Estimates, from a fitted model

Columns: ML-estimated band gap energy [electron volts]; ML-estimated melting point [K]; ML-estimated enthalpy of formation [eV/atom]; ML-estimated coefficient of thermal conductivity [W m⁻¹ K⁻¹]; ML-estimated average volume per atom [Å³]
Gd0.04V0.96O2, 0.74 1667 -2.55 2.93 10.6
KO7Se2Ta, 4.52 1126 -1.83 1.66 15.6
Lu25FeTe39, 0.97 1709 -1.42 1.38 32
HgGa2SiS6, 3.06 1173 -0.80 0.93 22
In6SbAs5, 0.23 1042 -0.26 7.7 29
La2Ge3N4O3, 3.65 1734 -1.60 5.3 14.4
AlKTe2 (#15), 2.58 1052 -0.96 1.30 34
Ca0.99Sr0.01H2O2, 6.59 1026 -2.05 13.2 11.0
Nd0.9La1.1Zr2O7, 4.85 2478 -3.84 1.52 14.1
KAuBr3, 1.49 667 -0.92 0.56 33
H9RhN3Cl2.75Br0.25, 2.62 512 -0.51 1.56 11.3
Na2.7K0.3PS3O, 3.83 919 -1.44 0.85 21
Cs2Cr0.05S0.95O4, 4.15 965 -2.07 0.89 21
RbNdTe0.6Se1.4, 2.52 1580 -1.85 1.50 34
Se15Tl4Zr3, 1.11 1057 -0.78 0.73 27
Cr0.98V0.02NbO4, 2.39 2107 -2.68 3.49 11.1
GaSe0.9S0.1, 2.13 1215 -0.89 9.0 24
Sb1.95As0.05S3, 1.71 792 -0.28 1.07 24
BaSSb2, 0.88 1252 -1.06 2.32 32
K2LiGaN2, 2.21 1048 -0.42 2.75 15.4
Li2PbS4Sn, 1.97 1119 -0.90 1.27 22
PtP1.96As0.04O6, 2.96 918 -1.88 7.5 13.4
S4Sr3, 2.61 1543 -2.05 1.68 26
Cl2Mg2O, 6.83 1377 -2.55 5.7 16.9
Pd1.92Pt0.08Al2O7, 1.85 1595 -1.78 15.2 9.7
Ge2NiO7Sr2, 4.02 1862 -2.40 2.51 14.7
Cu1.82In0.1O0.99N0.09, 2.05 1234 -0.56 1.83 13.0
H9LaO14Rb4Te2, 4.14 830 -1.59 0.91 13.4
Gd4O4S4Ti, 1.11 1878 -3.00 1.56 17.8
Cd0.8Mg0.2Se, 2.16 1443 -0.86 2.88 28
B1.94N0.06O3, 5.18 858 -2.57 7.9 10.0
NaInGe2S6, 2.78 1008 -0.72 1.44 23